Estimates, from a fitted model

For each compound: ML-estimated modulus of rigidity [GPa]; ML-estimated heat of formation [eV per atom]; ML-estimated θ_D [K]; ML-estimated bulk modulus [GPa]
W2Si: 133 -0.16 403 290
Al3P4: 50.0 -0.64 508 80
MnIn2: 35.3 -0.08 243 52
Mn3Al2(GeO4)3: 85 -2.44 607 170
V0.9723Ir0.0277: 46.1 -0.07 392 170
FeNi4Mo2H17O3: 33.9 -0.27 448 67
CaNd2Gd2O7: 67 -3.68 399 130
ScV2Sn20: 25.7 -0.12 207 59
Mg2Si0.79Sn0.18Ge0.02Sb0.01: 44.2 -0.24 509 52
Nb7Cr: 36.9 0.01 280 180
Mg3Sb1.98Te0.02: 15.4 -0.49 227 39
SiIn: 29.3 0.08 259 59
TaCr2SbO8: 115 -2.36 571 190
Rb2TlNbS4: 8.5 -1.15 151 19
V1.7Si20.2Rh0.3: 69 -0.08 563 110
Cd2PBrO6: 25.7 -1.46 293 66
Mg1.028Mn0.9062Co0.0578Ca0.006Fe0.002SiO4: 65 -2.90 634 140
orthorhombic BMoPb (Cmcm, #63): 65 -0.09 280 120
Pd2SiF2O5: 33.5 -1.48 350 54
Pd7Pt3: 57 -0.02 267 230
DyMn2Cu2: 37.4 -0.13 276 80
Pd0.5Ir0.5: 120 0.07 360 270
Mn0.1O0.99Ti0.9: 96 -2.69 606 190
P21/c Tb2MgMnO6: 87 -3.21 491 170
Nb3N5: 140 -0.96 614 290
Mg0.03Sc0.97: 30.0 -0.14 351 56
Cr2Ni: 98 0.03 509 200
GeO7PbY2: 73 -2.65 448 160
LaGa: 30.7 -0.66 248 54
SrSi3Ag6O10: 25.2 -1.82 287 90
Ba3NbIn3Si2O14: 45.6 -2.81 391 100
ZnTiCd2Sb2: 28.9 -0.24 211 59